At the ML-r2SCAN+rVV10 level, Li<sub>2</sub>SnTe<sub>2</sub> (space group C2/c) shows a hole mass of 0.39 m_e.